Estimates from a network trained on simulations for real and hypothetical materials (not calculations):

We ran ML-r2SCAN+rVV10 on N38H34Cl2P2Pd in P-1 and found that its distance to the next valence band is 0.071 eV.
We ran ML-r2SCAN on the thallium nickel protactinium selenide TlNiPaSe3 in Cmcm and found that its distance to the next valence band is 0.007 eV.
When AgGaTeSe in I2_12_12_1 is calculated with ML-r2SCAN+rVV10, the distance to the next valence band is 0.087 eV.
We ran ML-r2SCAN on Sr3SiH5I5 in P3m1 and found that its distance to the next valence band is 0.040 eV.
When C8H6Br2CdAs4 in Cmcm is calculated with ML-r2SCAN+rVV10, the distance to the next valence band is 0.007 eV.
We ran ML-r2SCAN+rVV10 on Tl2TeSe3 in Pnma and found that its distance to the next valence band is 0.004 eV.
We ran ML-r2SCAN on the lithium palladium scandium oxide LiPdScO4 in Imma and found that its distance to the next valence band is 0.109 eV.
We ran ML-r2SCAN on the indium chromium oxide In6CrO12 in Pmm2 and found that its distance to the next valence band is 0.016 eV.
When the rubidium thallium indium oxide Rb2TlInO4 in P2/m is calculated with ML-r2SCAN, the distance to the next valence band is 0.032 eV.
We ran ML-r2SCAN on the lanthanum cobalt oxide LaCoO3 in Cmcm and found that its distance to the next valence band is 0.064 eV.
We ran ML-r2SCAN+rVV10 on Ge6H10Cl2O4 in C2 and found that its distance to the next valence band is 0.421 eV.
We ran ML-r2SCAN+rVV10 on Na5Rb3Br8 in R-3m and found that its distance to the next valence band is 0.001 eV.